Machine-learning estimates, not calculations

Formula & Theory & Remark & Work of separation [J/m²] \\
\hline
tetragonal Ir$_{3}$Si(001)/cubic NdPt$_{2}$(110) interface & ML-r²SCAN+rVV10 & - & 4.05 \\
monoclinic MoO$_{2}$(010)/cubic NdS(100) interface & ML-r²SCAN+rVV10 & - & 1.86 \\
cubic Fe$_{3}$Si(111)/hexagonal SrIn$_{2}$P$_{2}$(0001) interface & ML-r²SCAN+rVV10 & this method failed a lab check: work of separation & 3.2 \\
Fm-3m ScSb(100) on R-3m MoB2(10-11) & ML-r²SCAN+rVV10 & - & 2.58 \\